the Si/In0.0625Al0.3125Ga0.625As0.5P0.5 heterojunction, coherently strained to (001)-oriented GaAs was studied in ML-HSE06 + SOC (remark: this method failed a lab check), where its electron barrier from the first layer into the second equals 0.77 eV.
In0.0625Ga0.9375N/Al0.75Ga0.25N on In0.375Ga0.625N(0001) was studied in ML-HSE06 + SOC (remark: this method failed a lab check), where its electron barrier from the first layer into the second equals 0.91 eV.
the Ge/Al0.625Ga0.375As0.625P0.375 heterojunction, coherently strained to (110)-oriented In0.3125Ga0.6875As was studied in ML-HSE06 + SOC (remark: this method failed a lab check), where its electron barrier from the first layer into the second equals 0.43 eV.
Within ML-HSE06 + SOC, In0.3125Al0.6875As/InAs0.125P0.875 on GaSb(001) (remark: this method failed a lab check) is found to have an electron barrier from the first layer into the second of -0.45 eV.
the In0.1875Al0.375Ga0.4375As/Zn0.75Cd0.25S0.375Se0.625 heterojunction, coherently strained to (001)-oriented InP was studied in ML-HSE06 + SOC (remark: this method failed a lab check), where its electron barrier from the first layer into the second equals -0.10 eV.
the Ge0.9375Si0.0625/Ge0.90625Si0.09375 heterojunction, coherently strained to (001)-oriented InP was studied in ML-HSE06 + SOC (remark: this method failed a lab check), where its electron barrier from the first layer into the second equals 0.02 eV.
Al0.5Ga0.5N/In0.0625Al0.5Ga0.4375N on ZnO(0001) was studied in ML-HSE06 + SOC (remark: this method failed a lab check), where its electron barrier from the first layer into the second equals -0.17 eV.
In0.5Ga0.5As0.9375P0.0625/In0.375Al0.5Ga0.125P on GaAs(001) was studied in ML-HSE06 + SOC (remark: this method failed a lab check), where its electron barrier from the first layer into the second equals 0.43 eV.
Within ML-HSE06 + SOC, In0.6875Al0.0625Ga0.25As/GaAs0.8125Sb0.1875 on InP(001) (remark: this method failed a lab check) is found to have an electron barrier from the first layer into the second of 0.25 eV.
the In0.4375Al0.375Ga0.1875As/Al0.8125Ga0.1875As0.375Sb0.625 heterojunction, coherently strained to (001)-oriented In0.6875Ga0.3125P was studied in ML-HSE06 + SOC (remark: this method failed a lab check), where its electron barrier from the first layer into the second equals 0.31 eV.
Within ML-HSE06 + SOC, Si0.96875Ge0.03125/Ge0.9375Sn0.0625 on Si(001) (remark: this method failed a lab check) is found to have an electron barrier from the first layer into the second of 0.33 eV.
the InAs/Ga0.4375In0.5625As heterojunction, coherently strained to (001)-oriented GaP was studied in ML-HSE06 + SOC (remark: this method failed a lab check), where its electron barrier from the first layer into the second equals 0.34 eV.